Estimated by a model fitted to DFT

surrogate r2SCAN+rVV10 predicts that orthorhombic FeAl3Si2(100)/trigonal IrGe4(10-11) has a work of separation W_sep of 2 J/m².
surrogate r2SCAN+rVV10 predicts that I4/mcm Hf2Ge(112) on Pm-3m ZrRu(110) has a work of separation W_sep of 3.49 J/m².
surrogate r2SCAN+rVV10 gives I4/mmm Dy2O2Te(101) on P42/mnm TiO2(110) a work of separation W_sep of 1.26 J/m².
surrogate r2SCAN+rVV10 gives hexagonal MgTe(11-20)/mullite-type Bi2Al4O9(001) a work of separation W_sep of 0.77 J/m².
surrogate r2SCAN+rVV10 gives α-Co2Si(001)/rhombohedral perovskite CsGeI3(11-20) (remark: this method failed a lab check: work of separation) a work of separation W_sep of 0.94 J/m².
surrogate r2SCAN+rVV10 gives B2 PrHg(110)/3C-Ag(100) a work of separation W_sep of 1.91 J/m².
surrogate r2SCAN+rVV10 gives body-centered cubic W(110)/cubic CdSe(100) (remark: this method failed a lab check: work of separation) a work of separation W_sep of 2.33 J/m².
surrogate r2SCAN+rVV10 gives cubic NiAl(111)/cubic Nb3Al2C(110) a work of separation W_sep of 4 J/m².
surrogate r2SCAN+rVV10 predicts that tetragonal Ta2B(101)/face-centered cubic Rh(100) has a work of separation W_sep of 5.75 J/m².
surrogate r2SCAN+rVV10 gives Hf(0001) on LaOCl(001) (matlockite structure) (remark: this method failed a lab check: a work of adhesion's change between two substrates) a work of separation W_sep of 0.8 J/m².
surrogate r2SCAN+rVV10 predicts that B2 PrCd(110)/hexagonal TaB2(10-11) has a work of separation W_sep of 2.43 J/m².
surrogate r2SCAN+rVV10 gives tetragonal Pt2Si(100)/MAX-phase Ti2GaN(0001) a work of separation W_sep of 4.8 J/m².
surrogate r2SCAN+rVV10 gives Cu3Au-type NbIr3(100)/tetragonal Zr5Te4(110) a work of separation W_sep of 2.76 J/m².
surrogate r2SCAN+rVV10 gives cubic BaZrO3(110)/monoclinic Cu2SiS3(010) a work of separation W_sep of 1.41 J/m².
surrogate r2SCAN+rVV10 predicts that the antifluorite-type Li2O(111)–Nb(110) interface (remark: this method failed a lab check: a work of adhesion's change between two substrates) has a work of separation W_sep of 0.66 J/m².
surrogate r2SCAN+rVV10 predicts that tetragonal Y2Ge2O7(100)/cubic Ge(111) has a work of separation W_sep of 1.29 J/m².
surrogate r2SCAN+rVV10 predicts that the zircon-type YPO4(100)–Sb(0001) interface (remark: this method failed a lab check: a work of adhesion's change between two substrates) has a work of separation W_sep of 0.33 J/m².
surrogate r2SCAN+rVV10 predicts that P4/mmm TiAl(101) on R-3c AlF3(01-12) (remark: this method failed a lab check: work of separation) has a work of separation W_sep of 0.79 J/m².
surrogate r2SCAN+rVV10 predicts that P-6m2 LiPd(0001) on P21/m HfS3(001) (remark: this method failed a lab check: work of separation) has a work of separation W_sep of 2.06 J/m².
surrogate r2SCAN+rVV10 predicts that body-centered cubic W(110)/B3 BeTe(110) (remark: this method failed a lab check: work of separation) has a work of separation W_sep of 2.16 J/m².
surrogate r2SCAN+rVV10 gives Cmcm ZrSi(010) on Fm-3m Pd(100) a work of separation W_sep of 4.09 J/m².
surrogate r2SCAN+rVV10 predicts that I41md NbAs(001) on Fm-3m ZrC(100) has a work of separation W_sep of 5.24 J/m².
surrogate r2SCAN+rVV10 gives Pm-3m VTc(110) on Fm-3m ZrB12(110) a work of separation W_sep of 5.8 J/m².
surrogate r2SCAN+rVV10 gives tetragonal HgCdTe2(100) [zincblende (110)]/cubic SrTiO3(110) a work of separation W_sep of 0.41 J/m².
surrogate r2SCAN+rVV10 gives rhombohedral HgIn(01-12)/pyrochlore Bi2Ir2O7(111) a work of separation W_sep of 1.41 J/m².
surrogate r2SCAN+rVV10 gives tetragonal Co2B(101)/trigonal SrMg2Sb2(0001) (remark: this method failed a lab check: work of separation) a work of separation W_sep of 1.64 J/m².
surrogate r2SCAN+rVV10 predicts that rhombohedral HgIn(11-20)/orthorhombic SrSi6N8(110) (remark: this method failed a lab check: work of separation) has a work of separation W_sep of 1.81 J/m².
surrogate r2SCAN+rVV10 predicts that rhombohedral PdCoO2(0001)/inverse perovskite Ti3InN(111) has a work of separation W_sep of 5.49 J/m².
surrogate r2SCAN+rVV10 predicts that the scheelite-type SrMoO4(112)–Ru(0001) interface (remark: this method failed a lab check: a work of adhesion's change between two substrates) has a work of separation W_sep of 1.02 J/m².
surrogate r2SCAN+rVV10 predicts that L12 ScRh3(111)/trigonal HfSe2(0001) (remark: this method failed a lab check: work of separation) has a work of separation W_sep of 1.46 J/m².
surrogate r2SCAN+rVV10 gives the ZrO2(110) (polar orthorhombic hafnia type)–Rh(111) interface (remark: this method failed a lab check: a work of adhesion's change between two substrates) a work of separation W_sep of 1.81 J/m².
surrogate r2SCAN+rVV10 predicts that Fm-3m ThGe(100) on I4/mcm Hf2Si(001) has a work of separation W_sep of 3.22 J/m².